Estimates, from a fitted model

For each compound: ML-estimated volume per atom V₀ [Å³]; ML-estimated highest zone-centre phonon frequency [cm⁻¹]; ML-estimated coefficient of linear thermal expansion [10⁻⁶/K]
As2H8MgO12Zn2: 10.04, 2625, 14
Cu3RuO4: 11.21, 664, 6.7
Co0.03Mn0.97PSe3: 23.6, 504, 13
AsH5O2S2Sn6: 19.46, 1790, 18
B2O6Rb2Zr: 13.97, 1207, 15
NiSb2Ti: 19.20, 273, 12
Ce2IO10: 17.04, 930, 18
Cu4Nb2O9: 11.94, 840, 9
Sn3H16C6Se2NO10 [No. 2]: 11.33, 3244, 26
HoMgNaS6W: 21.5, 454, 14
AlH14C5Br2O: 11.54, 3294, 31
CCdCsFO3: 16.01, 1462, 17
Ag3Br3Hg3O7Ru2: 18.48, 696, 15
Cd0.3Mg0.7Te: 33.0, 266, 4.7
C4H3As3ICl: 18.46, 2921, 26
AlDy3NiS7: 20.0, 469, 11